Values estimated by a neural network for possibly hypothetical materials (not first-principles results).

Li2MgTi3O8 (P63mc), (0001) surface, from the bulk band edges by ML-r2SCAN => ionization energy 5.6 eV
C11H12O5 (No. 1), (01-1) slab, from the bulk band edges by ML-HSE06 => ionization energy 6.1 eV